Surrogate-model predictions for known or invented materials (not first-principles results)

amorphous Al85Zr9Si6 oxide was studied in ML-r2SCAN+rVV10 (remark: a learned potential made the glass), where its density equals 3.4 g/cm3.